Estimates, from a fitted model

# ML-estimated bulk modulus [GPa]
GdInSc: 60
Mg0.215Fe0.2286Mn0.5334O: 145
ClH2LiO5: 25.5
CsRu2Sb2: 38.4
Cl8GeHf: 10.1
Pnma RbAlH4: 9.9
FeP2S4: 30.3
Cd0.5Ca0.5O2H0.24: 81
CeMn0.8In12Co3.2: 75
Ba6SrCl3F11: 52
CeTe1.83Au0.02: 58
AgCs3S2: 16.7
Pd2Y: 127
Al0.0294Mn0.9506Mg0.01Ca0.01CO3: 112
Mg3Se4: 46.0
Eu2Hf2O7: 180
Cr0.5Ni0.5: 190
KBr0.15Cl2.85: 11.6
Bi12Rh4V: 63
Ag6Ge3Pr2: 85
Cmc21 Sr3H14S3N2O16: 36.0
Mg0.38Fe0.62O: 156
P312 BiTiCaO6: 103
EuGe3Re: 92
Sr0.99Eu0.01Rh2: 116
AsClO2: 17.0
P4/mmm CoGe5Ir: 143
Al10Co2Yb: 100
Br3Rb: 8.1
Ce3Fe3Sb7: 77
Pb3Mn0.7Cu0.3Nb2O9: 97
Fm-3m Ni0.06Co0.94: 183